A fitted model's guesses for possibly hypothetical materials (not calculations)

Be4OPo3 (P21212, no. 18), (011) slab by ML-DFT-r2SCAN → surface energy γ 0.29 J/m^2
amorphous Ge8S5Se54Te33 by ML-r²SCAN+rVV10 (remark: a learned potential made the glass) → modulus of elasticity 15.6 GPa
Mo(110)/CuAl2-structured W2B(101) by ML-r²SCAN+rVV10 (remark: this method failed a lab check) → reversible work per unit area to separate the interface into two free surfaces 5.43 J/m^2
Ca2LaSiN (P4/mmm, no. 123) by ML-DFT-HSE06 → estimated band-gap energy 0.00 eV
KTi18Ga6Sb9O6 (C2/m, no. 12) by ML-DFT-r2SCAN → elastic shear modulus 29.3 GPa
1L-SnS/HfSiS by ML-r²SCAN+rVV10 → unrelaxed W_sep 0.35 J/m^2
bromapatite (Ca5(PO4)3Br) by ML-DFT-r2SCAN (remark: without LO-TO splitting) → highest-frequency Γ mode without LO–TO splitting 1132 1/cm
Ra3SrS4 (radium strontium sulfide) (Cmmm, no. 65), Ra vacancy by ML-DFT-HSE06 (remark: further charges may be stable) → (0/+) CTL above the VBM 0.42 eV
amorphous In8Sb5Se87 by ML-DFT-r2SCAN (remark: a learned potential made the glass) → static relative permittivity 12.7
amorphous 98HfO2-2GeO2 (mol%) by ML-DFT-r2SCAN (remark: a learned potential made the glass) → static relative permittivity 19.0
La28Ho2Te5Au7S14 (P1, no. 1) by ML-DFT-r2SCAN → bare plasma frequency ωpl 1.49 eV
Na2MgSiO4 (Pna21, no. 33) by ML-DFT-r2SCAN → me* 0.46 m_e